Predictions of a model fitted to DFT.

When tetragonal La₂CoCuC [P4/mmm] is calculated with ML-DFT-PBEsol, the resistivity at 300 K is 33.8 μΩ cm.

When Zr7As4 [C2/m] is calculated with ML-DFT-PBEsol, the resistivity at 300 K is 120 μΩ cm.

We ran ML-DFT (r2SCAN) on orthorhombic TaTi₈SiP₆C₂ [Cmmm] and found that its resistivity at 300 K is 48 μΩ cm.

We ran ML-DFT-PBEsol on rhombohedral Ti₁₀Ga₂Si₅C₆ [R3̄m] and found that its resistivity at 300 K is 19.1 μΩ cm.